Estimated by a model fitted to DFT

formula	symmetry	system	functional	result
ZnTe	F-43m	germanium on the zinc site paired with sulfur replacing a tellurium atom	ML-HSE06	binding energy for Ge_Zn(0) + S_Te(0) → Ge_Zn–S_Te(0) 0.41 eV
2H-MoS2	-	Cu on Mo's site next to O on S's site	ML-predicted HSE06	complex binding energy, Cu_Mo(-3) + O_S(0) → Cu_Mo–O_S(-3) 0.18 eV